Estimates for ideal, clean interfaces

Within estimated r2SCAN+rVV10, tetragonal ditantalum boride (001) grown on orthorhombic perovskite barium titanate (100) (remark: this method failed a lab check: work of separation) is found to have a W_sep of 3.32 J/m².
Within estimated r2SCAN+rVV10, gold(001) deposited on potassium tantalate (110) (cubic perovskite type) (remark: this method failed a lab check: a work of adhesion's change between two substrates) is found to have a W_sep of 0.64 J/m².
hexagonal scandium oxysulfide (0001) grown on rhombohedral MgB9N(0001) was studied in estimated r2SCAN+rVV10, where its W_sep equals 1.2 J/m².
cubic Co2MnSi(110) grown on hexagonal Nb2AlC(10-10) was studied in estimated r2SCAN+rVV10, where its W_sep equals 2.66 J/m².
Within estimated r2SCAN+rVV10, cubic barium oxide (100) grown on stannite-type Cu2CdGeTe4(103) is found to have a W_sep of 0.45 J/m².
Within estimated r2SCAN+rVV10, I-42d CuAlS2(101) on R-3 CaSnF6(01-12) is found to have a W_sep of 0.8 J/m².
P4/mmm CoPt(101) on P-3m1 BaMg2As2(10-11) was studied in estimated r2SCAN+rVV10 (remark: this method failed a lab check: work of separation), where its W_sep equals 1.43 J/m².
Im-3m Ir3Ge7(110) on F-43m LuNiSb(110) was studied in estimated r2SCAN+rVV10 (remark: this method failed a lab check: work of separation), where its W_sep equals 2.47 J/m².
cubic Laves phase LuIr2(110) grown on orthorhombic scandium(III) sulfide (001) was studied in estimated r2SCAN+rVV10 (remark: this method failed a lab check: work of separation), where its W_sep equals 2.03 J/m².
Within estimated r2SCAN+rVV10, face-centered cubic platinum(110) grown on cubic calcium fluoride (110) (remark: this method failed a lab check: work of separation) is found to have a W_sep of 0.77 J/m².
Within estimated r2SCAN+rVV10, I4/mmm VNi3(112) on Fm-3m VN(100) is found to have a W_sep of 2.85 J/m².
orthorhombic nickel germanide (001) grown on rhombohedral GST124(0001) was studied in estimated r2SCAN+rVV10 (remark: this method failed a lab check: work of separation), where its W_sep equals 0.65 J/m².
cubic TiPtGe(100) grown on orthorhombic perovskite barium titanate (100) was studied in estimated r2SCAN+rVV10, where its W_sep equals 1.48 J/m².
Cu3Au-type HfIr3(110) grown on trigonal lanthanum oxysulfide (01-11) was studied in estimated r2SCAN+rVV10 (remark: this method failed a lab check: work of separation), where its W_sep equals 1.93 J/m².
orthorhombic SrSn(010) grown on rhombohedral RbNdSe2(10-11) was studied in estimated r2SCAN+rVV10 (remark: this method failed a lab check: work of separation), where its W_sep equals 0.45 J/m².
Within estimated r2SCAN+rVV10, hexagonal Ta5N6(0001) grown on B2 PrHg(100) is found to have a W_sep of 2.97 J/m².
Within estimated r2SCAN+rVV10, β-Mn-type Mo3Al2C(110) grown on cubic lanthanum dihydride (110) is found to have a W_sep of 2.11 J/m².
Within estimated r2SCAN+rVV10, Fm-3m NaBr(100) on I41/amd YPO4(110) is found to have a W_sep of 0.41 J/m².
Within estimated r2SCAN+rVV10, hexagonal tungsten carbide (10-10) grown on orthorhombic V2MoO8(010) (remark: this method failed a lab check: work of separation) is found to have a W_sep of 1.31 J/m².
Within estimated r2SCAN+rVV10, titanium disilicide (111) (Fddd) grown on cubic Sc3InN(100) is found to have a W_sep of 2.48 J/m².
Within estimated r2SCAN+rVV10, F-43m InP(111)A on R-3m TlBiS2(0001) is found to have a W_sep of 0.36 J/m².
tetragonal calcium peroxide (001) grown on zinc-blende silver iodide (100) was studied in estimated r2SCAN+rVV10, where its W_sep equals 0.34 J/m².
P63/mmc MnSb(10-10) on Cmcm BaZnOS(010) was studied in estimated r2SCAN+rVV10 (remark: this method failed a lab check: work of separation), where its W_sep equals 0.47 J/m².
P63/mcm Sc5Ge3(0001) on P4/mmm K2PdCl4(100) was studied in estimated r2SCAN+rVV10 (remark: this method failed a lab check: work of separation), where its W_sep equals 1.59 J/m².
cubic YMg(100) grown on tetragonal Sr2Nb5O9(001) was studied in estimated r2SCAN+rVV10, where its W_sep equals 2.23 J/m².
Immm V3B4(001) on I41md NbP(101) was studied in estimated r2SCAN+rVV10, where its W_sep equals 4.08 J/m².
tetragonal copper zinc germanium selenide (001) grown on stannite-type Cu2CdSnTe4(001) was studied in estimated r2SCAN+rVV10, where its W_sep equals 0.45 J/m².
hexagonal lanthanum(0001) grown on cubic MgPd(100) was studied in estimated r2SCAN+rVV10, where its W_sep equals 3.18 J/m².
P-62m Pd2Si(11-21) on Fm-3m Rb2Se(111) was studied in estimated r2SCAN+rVV10 (remark: this method failed a lab check: work of separation), where its W_sep equals 0.53 J/m².
Within estimated r2SCAN+rVV10, hexagonal niobium disilicide (0001) grown on β-TeO3(0001) (remark: this method failed a lab check: work of separation) is found to have a W_sep of 5.22 J/m².
Within estimated r2SCAN+rVV10, aluminum(001) deposited on calcium titanate (100) (orthorhombic perovskite type) (remark: this method failed a lab check: a work of adhesion's change between two substrates) is found to have a W_sep of 1.12 J/m².
lead(001) deposited on tungsten trioxide (−101) (monoclinic tungsten trioxide type) was studied in estimated r2SCAN+rVV10 (remark: this method failed a lab check: a work of adhesion's change between two substrates), where its W_sep equals 0.61 J/m².